Crystal & Method & Remark & Young's modulus E [GPa] \\
\hline
amorphous C79H21 at 2.572 g/cm³ & ML-r2SCAN+rVV10 & a learned potential made the glass & 432 \\
Sn$_{61}$Ni$_{29}$Ca$_{10}$ metallic glass (at.%) & ML-DFT-r2SCAN & a learned potential made the glass; the modulus is about 15% above a fully relaxed glass's & 54 \\
a-Al$_{0.93}$Ba$_{0.07}$O$_{0.6}$N$_{0.58}$ & ML-r2SCAN+rVV10 & a learned potential made the glass & 172 \\
Fe$_{68}$Co$_{15}$B$_{17}$ metallic glass (at.%) & ML-DFT-r2SCAN & a learned potential made the glass; the modulus is about 15% above a fully relaxed glass's & 170 \\
a-Y$_{2}$O$_{3}$–TeO$_{2}$–TiO$_{2}$ (30.7 mol% Y$_{2}$O$_{3}$, 60.1 mol% TeO$_{2}$, 9.2 mol% TiO$_{2}$) & ML-r2SCAN+rVV10 & a learned potential made the glass & 67 \\
amorphous C60Sr40 oxide & ML-r2SCAN+rVV10 & a learned potential made the glass & 49.7 \\
a-SiO$_{2}$–CaO (97 mol% SiO$_{2}$, 3 mol% CaO) & ML-r2SCAN+rVV10 & a learned potential made the glass & 69 \\
a-Ge$_{6}$As$_{14}$Sb$_{11}$S$_{69}$ (at.%) & ML-r2SCAN+rVV10 & a learned potential made the glass & 14.8 \\
Co$_{46}$Fe$_{32}$Si$_{14}$B$_{8}$ metallic glass (at.%) & ML-DFT-r2SCAN & a learned potential made the glass; the modulus is about 15% above a fully relaxed glass's & 168 \\
Fe$_{54}$Co$_{21}$Ga$_{7}$P$_{18}$ metallic glass (at.%) & ML-DFT-r2SCAN & a learned potential made the glass; the modulus is about 15% above a fully relaxed glass's & 146 \\
amorphous Fe76K19Ti5 & ML-DFT-r2SCAN & a learned potential made the glass; the modulus is about 15% above a fully relaxed glass's & 51.1 \\
Au$_{77}$B$_{23}$ metallic glass (at.%) & ML-DFT-r2SCAN & a learned potential made the glass; the modulus is about 15% above a fully relaxed glass's & 67 \\
a-SnO$_{2}$–ZnO–Ga$_{2}$O$_{3}$ (72.3 mol% SnO$_{2}$, 21.3 mol% ZnO, 6.4 mol% Ga$_{2}$O$_{3}$) & ML-r2SCAN+rVV10 & a learned potential made the glass & 124 \\
a-Ta$_{2}$O$_{5}$–Y$_{2}$O$_{3}$ (93 mol% Ta$_{2}$O$_{5}$, 7 mol% Y$_{2}$O$_{3}$) & ML-r2SCAN+rVV10 & a learned potential made the glass & 92 \\
a-Si$_{0.94}$Al$_{0.06}$O$_{1.43}$N$_{0.36}$ & ML-r2SCAN+rVV10 & a learned potential made the glass & 101 \\
Co$_{59}$Al$_{7}$Si$_{15}$B$_{19}$ metallic glass (at.%) & ML-DFT-r2SCAN & a learned potential made the glass; the modulus is about 15% above a fully relaxed glass's & 193 \\